Machine-learning estimates:

compound  symmetry  system  functional  remark  result
Hf3O4H4  C2/m  -  ML-r2SCAN  -  predicted VBM–CBM gap 1.39 eV
crystalline VN/a-Al2O3 interface  -  -  ML-r2SCAN  a learned potential made the glass  unrelaxed work of adhesion 1.32 J m⁻²
Zn4Sn3GeSb2P6  C2  (001) surface  ML-r2SCAN  -  surface energy 0.71 J m⁻²
In12Os4SeS22  R3  -  ML-r2SCAN  -  G 34.9 GPa